Surrogate-model predictions (not simulated directly)

[ML-HSEsol] Cu2BeCrTe4 (No. 111): formation energy = -0.23 eV atom⁻¹
[ML-r2SCAN with HSE06 band edges] Ca2N on AlN(0001) (remark: this method failed a lab check): n-type SBH = 2.14 eV
[ML-r²SCAN] Pd5Nb4Al (No. 139): formation energy = -0.42 eV atom⁻¹
[ML-r2SCAN+rVV10 with HSE06 band edges] In7GaAs8 (No. 216), As-site vacancy (remark: further charges may be stable): transition level ε(0/−1) measured from the VBM = 0.56 eV